| Formula | Space group | Theory | Predicted energy gap [eV] |
|---|---|---|---|
| Bi15GaP16O64 | I-4m2 | ML-r2SCAN | 4.34 |
| Mn2Nb2Ni3Sb3P2Pd3 | R3 | ML-r2SCAN | 0.00 |
| Mo3 N4 | P-31m, #162 | ML-r2SCAN | 0.00 |
| Ag2 Bi1 S2 Sb1 Se2 | R-3m, #166 | ML-optB88-vdW | 0.07 |